These calculated values have been blurred a little, so none is exact.

In this work, the E(solute at interface) − E(solute in bulk GaAs) for substitutional Fe on the Al or Ga site at the Al₀.₂₅Ga₀.₇₅As/GaAs(001) heterointerface (areal density 1.56 × 10¹⁴ cm⁻²) at the approximate HSE level is about 0.07 eV.
Estimated E_b (neutral pair from neutral constituents, positive if bound) for the Te–vacancy pair in Si (approximate HSE): 3.1 eV.
Approximate r²SCAN predicts the charge-state transition level (+1/0) referenced to the VBM for a P-on-Ge substitution adjacent to a Sb-on-Si substitution in zinc-blende Si₀.₅Ge₀.₅ (ordered alloy) to be about 0.35 eV.
The hole barrier height that approximate r2SCAN+rVV10 with HSE06 band edges assigns to Im-3m W(100) on R3m GeTe(11-20) (remark: this method failed a lab check: a barrier's change between two metals on one substrate) is about 0.0 eV.
Turning to monolayer WSe2 on Au(100), the approximate r2SCAN+rVV10 unrelaxed separation energy per unit area amounts to 0.7 J m-2.
Estimated conduction band offset ΔE_c (positive if lower in GaN) for the interface of AlN on GaN(0001) (approximate r²SCAN): 1.55 eV.
Entry for a Ca-on-Zr substitution adjacent to a Si-on-Zr substitution in monoclinic ZrO₂ (remark: the host may rearrange around Ca_Zr–Si_Zr(0)): approximate r²SCAN metastable charge-state transition level (0/-1) referenced to the VBM = about 1.15 eV.
If you need the valence band offset ΔE_v (positive if lower in the substrate) for the F4̄3m TaRuSb (110)/F4̄3m BP (110) heterojunction, approximate r2SCAN+rVV10 with HSE06 band edges gives about 0.08 eV.
For AlAsP (P content 12.5%)/GaAsP (P content 25%), pseudomorphic on AlAs(001), we find the approximate HSE06 + spin-orbit coupling valence band offset ΔE_v (positive if lower in the second layer) to be about -0.7 eV.
Note on Sc in place of Al or Ga at the interface of Al0.25Ga0.75N on GaN(0001) (2.85×10¹⁴ per cm²): E(solute at interface) − E(solute in bulk Al₀.₂₅Ga₀.₇₅N) with approximate r²SCAN is 0.0 eV.
For the solute–vacancy binding energy E_b (E_b > 0 for attraction) of diffusion of Ag-site Nb via Ag vacancies in Ag, approximate r²SCAN yields -0.01 eV.
For BiBrTe on SnS2 (remark: this method failed a lab check: barrier for holes), the valence band offset ΔE_v (positive if lower in the top layer) expected from approximate r2SCAN+rVV10 with HSE06 band edges is about -1.33 eV.
